Surrogate-model predictions

Migration of the S interstitial in 3C-carborundum in F4̄3m (singly positive) was studied in surrogate r²SCAN, where its migration barrier equals 1.84 eV.